Q: What does ML-r²SCAN give for the (122) surface of Cs8RaTi2O9 (space group P1)?
A: The ionization potential is 2.36 eV.